Estimates for ideal, clean interfaces

compound & theory & remark & work of separation [J/m²] \\
\hline
ZnTiO3 (0001) with a K (110) overlayer & ML-r²SCAN+rVV10 & this method failed a lab check: a work of adhesion's change between two substrates & 1.04 \\
cubic Ca (100) on a rhombohedral RbNdS2 (10-14) substrate & ML-r²SCAN+rVV10 & this method failed a lab check: work of separation & 0.69 \\
Al2SiO5 (101) with a Zn (0001) overlayer & ML-r²SCAN+rVV10 & this method failed a lab check: a work of adhesion's change between two substrates & 0.34 \\
Pm-3m PbTiO3(100) on C2/c NdB3O6(10-1) & ML-r²SCAN+rVV10 & - & 1.14 \\
cubic NiAl (110) on a tetragonal BaHI (001) substrate & ML-r²SCAN+rVV10 & this method failed a lab check: work of separation & 0.26 \\
I4/mmm TiAl3(001) on Pnma ThSe2(001) & ML-r²SCAN+rVV10 & this method failed a lab check: work of separation & 1.69 \\
Al-terminated Ti3AlC2 (0001) with a Pb (001) overlayer & ML-r²SCAN+rVV10 & this method has passed no lab check, and failed one on pairs that react & 1.23 \\
fluorite CaF2 (110) on a rhombohedral KErTe2 (10-14) substrate & ML-r²SCAN+rVV10 & - & 0.53 \\
Pm-3m ScAl3(111) on R-3m Ba3V2O8(0001) & ML-r²SCAN+rVV10 & this method failed a lab check: work of separation & 0.69 \\
monoclinic Pt3Si (10-1) on a hexagonal NbAu2 (11-20) substrate & ML-r²SCAN+rVV10 & - & 3.44 \\
bcc K (111) on a B2 TbMg (100) substrate & ML-r²SCAN+rVV10 & - & 0.76 \\
C2/m TiO(001) on Cmcm TaB(001) & ML-r²SCAN+rVV10 & - & 3.04 \\